Surrogate-model predictions

## Ni2In3(01-11)/ScSi(010) junction
estimated r2SCAN+rVV10 results
work of separation W_sep: 1.8 J/m^2

## YSb(100)/RuO2(100) junction
estimated r2SCAN+rVV10 results
work of separation W_sep: 2 J/m^2

## Au(001) on Ca-ended CaSnO3(010) (orthorhombic perovskite structure)
estimated r2SCAN+rVV10 results
remark: this method failed a lab check: a work of adhesion's change between two substrates
work of separation W_sep: 0.9 J/m^2

## SrAg5(10-10)/Nb3B2(111) junction
estimated r2SCAN+rVV10 results
work of separation W_sep: 2.7 J/m^2

## Au(001) in contact with TaSi2(11−21) (C40 structure)
estimated r2SCAN+rVV10 results
remark: this method has passed no lab check, and failed one on pairs that react
work of separation W_sep: 2.8 J/m^2

## Pm-3m NbIr3(111) on Fm-3m Na2O(110)
estimated r2SCAN+rVV10 results
remark: this method failed a lab check: work of separation
work of separation W_sep: 1.6 J/m^2

## Be(0001) in contact with MoN(10−11) (δ-MoN structure)
estimated r2SCAN+rVV10 results
remark: this method has passed no lab check, and failed one on pairs that react
work of separation W_sep: 3.4 J/m^2

## β-Co(111)/Pd7Se4(010) junction
estimated r2SCAN+rVV10 results
work of separation W_sep: 2.7 J/m^2

## Nd2O3(0001)/cubic ZnS(111)B junction
estimated r2SCAN+rVV10 results
work of separation W_sep: 0.7 J/m^2

## Co2FeAl(110)/InGaN2(100) [wurtzite (11-20)] junction
estimated r2SCAN+rVV10 results
remark: this method failed a lab check: work of separation
work of separation W_sep: 2.1 J/m^2

## Fm-3m Ir(111) on I-43d Cu15Si4(100)
estimated r2SCAN+rVV10 results
work of separation W_sep: 4.1 J/m^2

## BaSnO3(100)/HfPdSn(100) junction
estimated r2SCAN+rVV10 results
work of separation W_sep: 2.2 J/m^2